These calculated values have been blurred a little, so none is exact

approximate HSE06 predicts that C on O's site in polar orthorhombic HfO2 in Pca21 (remark: the host may rearrange around C_O(+4)) has a location of ε(+4/+3) above the valence band edge of 3.19 eV.

approximate HSE06 gives Ti on the Si sublattice as a nearest neighbour of a single Mg atom replacing Si in 4H-SiC a complex binding energy for total charge +1 of 0.17 eV.